formula; theory; remark; electron barrier [eV]
P63/mmc C(0001) on Pnma SrCO3(001); ML-r²SCAN+rVV10 with HSE06 band edges; this method failed a lab check; 5.01
fcc copper(111)/γ-Bi2MoO6(110); ML-r²SCAN+rVV10 with HSE06 band edges; this method failed a lab check; 0.28
hexagonal cobalt(0001)/cubic germanium telluride (100); ML-r²SCAN+rVV10 with HSE06 band edges; this method failed a lab check; 0.23
cubic HfRu(111)/cubic indium antimonide (111)A; ML-r²SCAN+rVV10 with HSE06 band edges; this method failed a lab check; -0.08